Estimated by a model fitted to DFT

We ran ML-predicted r2SCAN+rVV10 on a CuZn(110) coating on B-terminated MgB$_2$(0001) (remark: this method has passed no lab check, and failed one on pairs that react) and found that its work of separation is 3.51 J m-2.